Machine-learning estimates, not calculations

Within ML-HSE06, mobile interstitial In carrying total charge +3 in ZnO (P63mc) (wurtzite) is found to have a long-range migration barrier of 1.14 eV.